Rough figures, taken from calculations and perturbed at random

GeO2 (P42/mnm), S migration by the vacancy mechanism, rutile, on O's site, paired with a vacancy of O, charge 0
functional: approximate HSE06
migration energy (in all three dimensions): 4.06 eV

ZnO, S interstitial, q = 0, wurtzite
functional: approximate r2SCAN
activation energy for migration (in all three dimensions): 0.77 eV

Al2O3, mobile interstitial Ca in the +2 charge state, corundum
functional: approximate r2SCAN
migration energy (in all three dimensions): 2.78 eV

Si (Fd-3m), Ge migration by the interstitial mechanism, diamond-cubic, charge 0
functional: approximate r2SCAN
migration barrier (in all three dimensions): 0.47 eV

TiN (Fm-3m), vacancy-mediated Ru_Ti (V_Ti partner), rock-salt
functional: approximate r2SCAN
remark: The lowest form has the vacancy as far from the guest as the definition allows, so they may repel, and be kept together only by the definition
migration barrier (in all three dimensions): 3.92 eV

hexagonal La2O3, Cl substituting O and migrating via a O vacancy, q = +1
functional: approximate r2SCAN
remark: If the spin changes on the way, to 2 unpaired electrons, the barrier in r2SCAN could be as low as 2.40 eV; If the spin changes on the way, to 2 unpaired electrons, the barrier in HSE06 could be as low as 2.57 eV
migration barrier (within the (0 0 1) plane): 2.59 eV

HfO2, N(i)^+3, monoclinic
functional: approximate r2SCAN
migration enthalpy (within the (1 0 0) plane): 2.25 eV

bcc Mo, Sn_Mo with a neighbouring V_Mo
functional: approximate r2SCAN
kinetic barrier to long-range diffusion (in all three dimensions): 1.9 eV

MoS2 (P63/mmc), Fe interstitial carrying total charge 0, bulk 2H, unpaired electrons: 2
functional: approximate HSE06
remark: By the program's test, r2SCAN's top is a crossing of two electronic states, and not a smooth saddle; In r2SCAN, at the highest saddle, 1.0 electrons are in levels that lie above the host's conduction edge or under 0.15 eV below it, so they may be the host's, and the defect may not hold this charge there
rate-limiting migration barrier (within the (0 0 1) plane): 0.45 eV

Si3N4, interstitial Ge atoms [0], β-phase
functional: approximate r2SCAN
migration barrier (along [0 0 1]): 0 eV

Si2N2O (Cmc21), -1 state of mobile interstitial F, orthorhombic
functional: approximate r2SCAN
migration barrier (along [0 0 1]): 1.38 eV

LiTaO3 (R3c), Be(i) carrying total charge +2, rhombohedral
functional: approximate r2SCAN
activation energy for migration (within the (0 0 1) plane): 0.64 eV

ZnS, +2 state of Se_S with a neighbouring V_S, zinc-blende
functional: approximate r2SCAN
diffusion barrier (in all three dimensions): 1.98 eV

zinc-blende ZnTe, Ni_Zn–V_Zn pair, q = -2, unpaired electrons: 2
functional: approximate r2SCAN
diffusion barrier (in all three dimensions): 0.98 eV

Y2O3 (Ia-3), migration of interstitial As, bixbyite, charge +3
functional: approximate r2SCAN
diffusion barrier (in all three dimensions): 2.15 eV

GaN (P63mc), boron hopping via vacancies, wurtzite, on Ga's site, paired with a vacancy of Ga, charge -3
functional: approximate HSE06
rate-limiting migration barrier (in all three dimensions): 2.13 eV

Ga2O3 (C2/m), Sb in interstitial configuration in the +5 charge state, β-phase
functional: approximate r2SCAN
remark: r2SCAN's barrier changed by +0.42 eV from the smaller supercell to the larger, so it may not be converged in the cell's size; In r2SCAN a form with the displaced host atom further from the guest, or the host further rearranged, lies up to 0.7 eV below the lowest compact form; The r2SCAN search in 90 sites also met a path whose top is at only about 1.3 eV
long-range migration barrier (along [0 0 1]): 2.02 eV